# Surrogate-model predictions for real and hypothetical materials

We ran ML-r2SCAN+rVV10 on NbPdS3 in P21/m and found that its formation energy per atom is -0.85 eV/atom. We ran ML-r2SCAN+rVV10 on TiOTe in P213 and found that its bulk modulus K is 111 GPa. When Na2Cr2In3As2Se9 in P-421m is calculated with ML-r2SCAN+rVV10, the bulk modulus K is 32.3 GPa. We ran ML-r²SCAN on Sr2PdPt3In4 in P-4m2 and found that its plasma energy is 4.46 eV. We ran ML-r²SCAN on a neutral B vacancy in Pt5SiB2 in I4/mcm (B-rich) and found that its E_form is -0.40 eV. When amorphous 52TiO2·48GeO2 is calculated with an ML model of a learned potential, the density is 3.79 g/cm^3. We ran ML-r²SCAN on a TiPt8/AlSb(001) Schottky contact and found that its interfacial energy per unit area (γ_int) is -1.18 J/m^2. When Zr2InSi3(111) surface in Pn-3m is calculated with an ML model of the study of adsorption in HSE06 (starting from r2SCAN's structures), the adsorption energy E_ads of H at the HSE06 level is -0.30 eV. We ran ML-r2SCAN+rVV10 on NH4CuH4 in Pma2 and found that its predicted VBM–CBM gap is 2.31 eV. When Ba2CaF6 in Immm is calculated with ML-r²SCAN, the bulk modulus K is 65 GPa. When amorphous Ti79Ba21 oxide is calculated with ML-r²SCAN (remark: a learned potential made the glass), the zero-frequency dielectric constant is 24.3. When Nb3AuC in Pm-3m is calculated with ML-r²SCAN, the resistivity ρ at 300 K is 60 micro-ohm cm. When Ba(110) on KCl(001) (rock salt type) is calculated with ML-r2SCAN+rVV10 with HSE06 band edges, the electron Schottky barrier is 0.77 eV. When Mg3ZnSe4 in P-43m is calculated with ML-r²SCAN, the Tr(κL)/3 of the isotopically pure material at 300 K (BTE, r2SCAN functional) is 16.4 W m⁻¹ K⁻¹. We ran ML-r²SCAN on PrAsO4 in I41/a and found that its Tr(κL)/3 of the isotopically pure material at 300 K (BTE, r2SCAN functional) is 8.3 W m⁻¹ K⁻¹. We ran ML-r²SCAN on Zr6Cu3Ge9As6Pd10 in Fmmm and found that its predicted VBM–CBM gap is 0.00 eV. When MoCe2O7 in P21/c is calculated with ML-r²SCAN, the G-modulus is 48.8 GPa. We ran ML-HSE06 on a native Al interstitial (Al(i)) in InAl3P4 in P-43m (remark: further charges may be stable) and found that its trap level Et − Ev (+/0) is 2.34 eV. We ran ML-r²SCAN on a neutral vacancy on the In sublattice (V(In)) in In6WO12 in R-3 (In-rich chemical potentials) and found that its E_form is 8.00 eV. When CsGaSiGeO6 in P1 (temperature: 300) is calculated with ML-r²SCAN, the Tr(κL)/3 of the isotopically pure material at 300 K (BTE, r2SCAN functional) is 1.38 W m⁻¹ K⁻¹. When the InAs/In0.625Al0.375As0.5Sb0.5 heterojunction, coherently strained to (001)-oriented In0.6875Ga0.3125As is calculated with ML-HSE06 + SOC (remark: this method failed a lab check), the conduction band offset Ec(second layer) − Ec(first layer) is 0.79 eV. We ran ML-r²SCAN on the (103) surface of KBa2BiF8 in I4/mmm and found that its E_vac − E_VBM is 6.89 eV. We ran ML-r²SCAN on a ZrN/CdS(000-1) Schottky contact and found that its interfacial energy per unit area (γ_int) is 0.36 J/m^2. We ran ML-HSE06 on Ba4Sb2H2Cl2O5 in P3m1 and found that its predicted VBM–CBM gap is 3.65 eV. We ran ML-r2SCAN+U on Mn2Si6AgSbO16 in P21 and found that its G-modulus is 31.1 GPa. When Zn(SH)Br in P63mc is calculated with ML-r2SCAN+rVV10, the predicted VBM–CBM gap is 3.36 eV. When Sr(111) on MgTiO3(10−14) (ilmenite type) is calculated with ML-r2SCAN+rVV10 (remark: this method failed a lab check), the W_sep is 1.20 J/m^2. We ran ML-HSE06 on Y3FeAlS7(10-10) surface in P63 (from the bulk band edges) and found that its E_vac − E_VBM is 5.89 eV. When an a-GaPrO3 gate dielectric on 3C-SiC is calculated with ML-r2SCAN with hybrid band edges (remark: a learned potential made the glass; this method failed a lab check; 4f levels left out), the CBO (insulator relative to the semiconductor) is 2.06 eV. We ran ML-r2SCAN+rVV10 on Al7In4GaPd8(310) surface in C2 and found that its electron work function is 4.46 eV. We ran ML-r2SCAN+U on InSbO4 in Pmn21 and found that its average electron effective mass is 0.219 m_0. We ran ML-HSE06 on a vacancy on the Sb sublattice (V(Sb)) in Rb4K2BiSb in P-6m2 (remark: further charges may be stable) and found that its trap level Et − Ev (+/0) is 0.68 eV.